Estimates from a network trained on simulations for materials that may not exist:

[ML-r2SCAN+U+rVV10] KCoYF6 (C2): saturation magnetisation μ_0M_s = 0.226 T
[ML-r2SCAN + SOC] BaGd2Si2S8 (Cc): valence-band spin splitting Δ_v = 3.48 meV